Estimates, from a fitted model

ML-estimated forbidden gap [electronvolts]
Li2MnSiS4 is 3.4
GdMo2W2CS11 is 1.3
Tl2Mo2Cl6 is 2.6
Ga2S0.2Se1.8O7 is 4.7
Cd0.6Zn0.4SiAs2 is 1.7
Ga2GeTe is 1.0
Mg3S0.75Bi1.25 is 0.56
LiInI4O11.64S0.36 is 4.2
Rb3Sb0.69Bi1.31Cl9 is 2.7
Lu1.92In0.08O3 is 5.6
Ag3WBrO4 is 2.6
Na2Zn1.9Cd0.1S3 is 3.4
In1.79Cu0.21Se2.65 is 1.2
Cd0.9Mg0.1O is 2.7
Nd2Ir1.85V0.15O7 (No. 227) is 0.28
Rb2PdP2Cl2S4 is 2.3
Sr5Sc6O14 (No. 14) is 5.5
LiTa3(BiS3)4 is 1.1
Ba0.98In0.02S is 3.7
B0.3C0.7N is 4.6
ZrCdAg2Se3S is 1.6
Mg2InSbP4 is 1.7
AgGaS3Sr is 2.7
EuBaGeS4 is 2.4
SnH5CI1.12Br1.88N2 is 2.0
Mg0.8Ni0.2BiO3 is 2.1
La2GdO4Cl is 5.1
SrGaAlSe4 is 3.2
PbP2O7 is 3.3
K0.2Rb1.8Cu3Ge5O14 is 2.9
K2Zn0.85Cd0.15Sn2Se6 is 1.9
RbPWO6 is 3.7